Output of a DFT surrogate for known or invented materials (not simulated directly):

crystal  theory  electron barrier [eV]
WO3 (001)/TiN (001) interface  ML-r²SCAN+rVV10 with HSE06 band edges  0.10
Cu3Au(111) on Zr-ended SrZrO3(010) (orthorhombic perovskite structure)  ML-r²SCAN+rVV10 with HSE06 band edges  2.17
Zr-ended SrZrO3 (101)/Al3Sc (111) interface  ML-r²SCAN+rVV10 with HSE06 band edges  1.44
YTaO4 (−111)/TiAl (101) interface  ML-r²SCAN+rVV10 with HSE06 band edges  1.32
Zr(0001) on YOF(0001) (rhombohedral oxyfluoride structure)  ML-r²SCAN+rVV10 with HSE06 band edges  1.92
ZnTiO3 (10−14)/Bi (0001) interface  ML-r²SCAN+rVV10 with HSE06 band edges  1.12
SrF2 (110)/Ni (111) interface  ML-r²SCAN+rVV10 with HSE06 band edges  3.96
NaF (001)/Ir (111) interface  ML-r²SCAN+rVV10 with HSE06 band edges  5.04